1. monoclinic RhAsP [P2₁/c], silicon replacing phosphorus, in the growth that favours it most: ML-r²SCAN with HSE06 band edges (remark: further charges may be stable) charge-state -1 formation energy (E_F at the VB maximum) 0.96 eV
2. orthorhombic K₂CaCuCl₅ [Cmc2₁]: ML-HSE06 estimated smallest direct gap including spin–orbit coupling (SOC) 3.98 eV
3. La2AgZn4Ge3 [P-4m2]: ML-r2SCAN tensile modulus 107 GPa
4. orthorhombic Cs₄KPu₃O₁₂ [Immm]: ML-r²SCAN shifted to the HSE06 gap birefringence Δn at long wavelengths 0.102